Estimates for ideal, clean interfaces

At the surrogate r²SCAN+rVV10 level, a film of HoRh (110) on TiAl (110) shows a work of separation of 2.93 J/m².
At the surrogate r²SCAN+rVV10 level, a film of HoHg (111) on Ti₂InN (0001) shows a work of separation of 3.06 J/m².